Estimates from a network trained on simulations (not calculations):

formula & functional & remark & electron injection barrier [eV] \\
\hline
Ga$_2$AsSb(001)/Zr$_2$Rh interface & ML-r²SCAN with HSE06 band edges & this method failed a lab check & -0.01 \\
AlGaSb$_2$(001)/TiRu interface & ML-r²SCAN with HSE06 band edges & this method failed a lab check & 0.54 \\
O-terminated diamond(001)/GdB$_6$ interface & ML-r²SCAN with HSE06 band edges & this method failed a lab check; 4f levels left out & 3.07 \\
F-terminated diamond(001)/NiSi interface & ML-r²SCAN with HSE06 band edges & this method failed a lab check & 1.58 \\
AlGaN$_2$(10-10)/VNi$_2$Ga interface & ML-r²SCAN with HSE06 band edges & this method failed a lab check & 1.77 \\
CdSe(000-1)/Y$_2$C interface & ML-r²SCAN with HSE06 band edges & this method failed a lab check & -0.29 \\
GaSb(001)/LaPt$_2$ interface & ML-r²SCAN with HSE06 band edges & this method failed a lab check & 0.16 \\
diamond(110)/Sb interface & ML-r²SCAN with HSE06 band edges & this method failed a lab check & 4.14 \\
Ta2C on AlGaSb2(001) & ML-r²SCAN with HSE06 band edges & this method failed a lab check & 0.44 \\
HfRh on Si(111) & ML-r²SCAN with HSE06 band edges & this method failed a lab check & 0.46 \\
Si(111)/Pd$_2$B interface, with Zr segregated at the interface & ML-r²SCAN with HSE06 band edges & this method failed a lab check & 0.47 \\
O-terminated diamond(111)/PtBi$_2$ interface & ML-r²SCAN with HSE06 band edges & this method failed a lab check & 3.84 \\
c-BN(110)/IrSi interface & ML-r²SCAN with HSE06 band edges & this method failed a lab check & 3.02 \\
InAs(110)/ScAs interface & ML-r²SCAN with HSE06 band edges & this method failed a lab check & -0.39 \\
VP on AlN(000-1) & ML-r²SCAN with HSE06 band edges & this method failed a lab check & 2.00 \\
GaN(0001)/ZrPt$_3$ interface & ML-r²SCAN with HSE06 band edges & this method failed a lab check & 1.32 \\
GaAs(110)/Cu$_2$As interface & ML-r²SCAN with HSE06 band edges & this method failed a lab check & 0.75 \\
Nb3Sb on InAlAs2(110) & ML-r²SCAN with HSE06 band edges & this method failed a lab check & 0.54 \\
NiZn on InAlAs2(001) & ML-r²SCAN with HSE06 band edges & this method failed a lab check & 0.54 \\
GaN(10-10)/TaSi$_2$ interface & ML-r²SCAN with HSE06 band edges & this method failed a lab check & 0.63 \\
AlGaN$_2$(000-1)/PtPb$_4$ interface & ML-r²SCAN with HSE06 band edges & this method failed a lab check & 2.88 \\
ZnO(000-1)/Zr$_3$Si$_2$ interface & ML-r²SCAN with HSE06 band edges & this method failed a lab check & 0.13 \\
Si(111)/TiIr interface, with Ti segregated at the interface & ML-r²SCAN with HSE06 band edges & this method failed a lab check & 0.41 \\
MgEr on InGaAs2(001) & ML-r²SCAN with HSE06 band edges & this method failed a lab check; 4f levels left out & -0.36 \\